Note: every value here is a machine-learned estimate of the named method's result; none was calculated or measured. Some random noise has been added.

What does estimated DFT-HSE06 give for the association energy (neutral pair from neutral constituents, energy cost of separating the pair) of the Cr interstitial neighboring the O interstitial (Cr_i–O_i) in zinc-blende AlAs (F-43m)? about 1.50 eV.
This section concerns a Si dopant on an O site next to the N interstitial in bixbyite In₂O₃, whose binding energy for neutral defects (energy released on pairing) in estimated DFT-HSE06 is 4.2 eV.
The estimated DFT-HSE06 data give the E_bind for neutral pair from neutral constituents (energy released on pairing) for the Fe_i–Bi_Hf complex in o-hafnium oxide (Pca21) as about 1.84 eV.
Estimated DFT-HSE06 puts the complex binding energy (positive if bound) for neutral defects for the La-C pair (La_Ga–C_i) in CuAu-type In0.5Ga0.5As (ordered alloy structure) at 0.83 eV.
The estimated DFT-HSE06 number for the binding energy (positive if they attract) (between neutral defects) of a defect pair of a Sc substitutional on B and a Pd substitutional on B in cubic BAs (F4̄3m) is about 1.1 eV.
The entry for C at the O position neighboring Si at the Zn position in zinc oxide (ZnO) records the estimated DFT-HSE06 binding energy (neutral pair from neutral constituents, positive means attraction) as 2.7 eV.
Going by estimated DFT-HSE06, the binding energy Eb (neutral defects, energy cost of separating the pair) for a H–C defect pair (H_S–C_S) in 2H-WS2 (P63/mmc) should be about 0.7 eV.
Note on a Si–Y defect pair (Si(O)–Y(Ti)) in tetragonal TiSrO3 (I4/mcm, #140): E_b for neutral pair from neutral constituents (> 0 is attractive) with estimated DFT-HSE06 is 0.64 eV.
We consider an interstitial Na atom next to an interstitial C atom (Na<sub>i</sub>–C<sub>i</sub>) in quartz-type germanium(IV) oxide, for which the estimated DFT-HSE06 binding energy (positive if they attract) (between neutral defects) is 3.3 eV.
Checked the estimated DFT-HSE06 binding energy E_b for neutral pair from neutral constituents (energy cost of separating the pair) for the (Ni_Ga–Pt_i) defect complex in monoclinic gallium oxide and got 1.1 eV.
With exchange and correlation described by estimated DFT-HSE06, the binding energy of the complex (positive if bound) for neutral pair from neutral constituents for an antimony–iron defect pair (Sb(O)–Fe(La)) in rhombohedral perovskite LaAlO₃ is about 5.20 eV.
This section concerns Mo-site Co neighboring the Mn interstitial in molybdenite (MoS2) (P6_3/mmc), whose E_b (neutral defects, energy cost of separating the pair) in estimated DFT-HSE06 is about 1.97 eV.
Q: What is the estimated DFT-HSE06 binding energy of the complex (positive = bound) for neutral defects for Cl on C's site next to interstitial Ti in C (Fd-3m)? A: 4.1 eV.
The estimated DFT-HSE06 functional places the pair binding energy (neutral pair from neutral constituents, > 0 is attractive) for an Ag_Zn-Ge_Zn pair in zinc-blende ZnSe at about 2.8 eV.
System: a Mo–Zr defect pair (Mo_{Si}–Zr_{Si}) in hafnon (hafnium silicate); functional: estimated DFT-HSE06; binding energy Eb (positive means attraction) for neutral pair from neutral constituents: 0.5 eV.
With the estimated DFT-HSE06 functional, the binding energy of the complex (neutral defects, positive means attraction) for Bi on O's site next to interstitial Cu in ceria (CeO2) (Fm-3m) works out to about 2.3 eV.
If estimated DFT-HSE06 is used for the Sc-Cd pair ($\mathrm{Sc_{i}}$–$\mathrm{Cd_{Ga}}$) in monoclinic gallium sesquioxide, the resulting E$_b$ (energy cost of separating the pair) for neutral pair from neutral constituents is 4.4 eV.
For the Eb (neutral defects, > 0 is attractive) for a defect pair of P incorporated on the Si sublattice and Ba incorporated on the Si sublattice in 4H-SiC, the estimated DFT-HSE06 value is 2.47 eV.
